Output of a DFT surrogate for materials that may not exist (not calculations)

We ran ML-HSE06 on MgIn2SiO4 in P1 and found that its high-frequency relative permittivity is 5.37.